Estimates, from a fitted model

Table. ML-estimated highest phonon frequency [cm⁻¹].
LuAgGeSe₃ = 240
CrNbTeO₆ (P4₂nm) = 870
CsSe2 = 260
CaWS₃ = 420
Cs3IrO8 = 980
Nb₃SiCl = 450
Ca₃(AsO₄)₂ = 890
Eu2OCl2 = 310
K₂Fe₃H₆Te₃O₁₆ = 1900
Cr₂LuO₅ = 760
K₄InPt₂N₅ = 920
Sr2LaTaO6 = 760
TaCoRu₁₂O₁₄ = 660
Mn₃Nb₂O₈ = 790
MoSb = 260
KNiC₂ = 1900